# Predictions of a model fitted to DFT for known or invented materials (not calculations)

Q: What does ML-r2SCAN+rVV10 and r2SCAN give for MgCd3Te4 (space group I-42m)?
A: The binding energy of the hole polaron is 19.3 meV.

Q: What does ML-r2SCAN+rVV10 and r2SCAN give for Ba3O2As (space group P-62m)?
A: The binding energy of the hole polaron is 96 meV.

Task: estimate the ML-r2SCAN+rVV10 and r2SCAN result for Ag2ZnSnSeS3 (space group Cm).
Answer: binding energy of the hole polaron 20.6 meV

Q: What does ML-r2SCAN+rVV10 and r2SCAN give for Rb4SnSiSe6 (space group P1)?
A: The binding energy of the hole polaron is 91 meV.